Compound & Space group & Case & Theory & Remark & E$_c$ − ε(0/1-) [eV] \\
\hline
CaBi2O4 & C2/c & Pb on Bi's site & ML-r²SCAN with HSE06 band edges & further charges may be stable & 2.7 \\
Zn3Te2Se & Cc & Li on Zn's site & ML-DD-RSH-CAM & further charges may be stable & 2.3 \\